Rough figures, taken from calculations and perturbed at random.

Note that the approximate HSE06 with spin–orbit coupling change in electron Schottky barrier height for As substituting for Si in atomic plane 1 of the interface between amorphous Ti0.33(Si,Ge)0.67 and Si0.5Ge0.5 (site 1, coordinated by 2 Ge and 2 Si, sample 2) is about -0.30 eV.
Going by approximate r²SCAN (VASP, relaxed, spin orbit: False), the change in electron Schottky barrier height for the Sb-for-Ge substitution at plane 4, site 3 (1 Ge + 3 Si coordination) in a-Ti0.50(Si,Ge)0.50-on-Si0.5Ge0.5 contact sample 2 should be -0.48 eV.
The change in electron Schottky barrier height for the P-doped a-Co0.50Si0.50/Si contact (sample 1, dopant on Si site 2 in the film, coordination 4 Co + 2 Si), according to approximate HSE06 with spin–orbit coupling, is about 0.15 eV.
Approximate HSE06 with spin–orbit coupling change in electron Schottky barrier height for the sulfur impurity occupying germanium site 6 in plane 3, surrounded by 1 Ge and 3 Si, at an amorphous Ti0.50(Si,Ge)0.50 contact on Si0.5Ge0.5 (wide sample 7): -0.43 eV.
Turning to substitutional Ga on Si site 2 of plane 3, with 4 Si nearest neighbors, in sample 11 of an amorphous Ti0.50Si0.50 contact to Si, the approximate r²SCAN (Ansatz, unrelaxed) change in electron Schottky barrier height amounts to about 0.14 eV.
Based on approximate HSE06 (Ansatz, unrelaxed, k points: 3), the change in electron Schottky barrier height for substitutional B on Si site 1 of plane 1, with 4 Si nearest neighbors, in sample 3 of an amorphous Ni0.50Si0.50 contact to Si is estimated at about 0.3 eV.
